# Predictions of a model fitted to DFT for real and hypothetical materials (not calculations)

[ML-r2SCAN+rVV10 with HSE06 band edges] platinum (111)/scandium oxide (110) (bixbyite type): E_c − E_F at the interface = 3.1 eV
[ML-r2SCAN+rVV10 with HSE06 band edges] nickel (111)/lithium gallate (010) (β-NaFeO2 type): E_c − E_F at the interface = 1.7 eV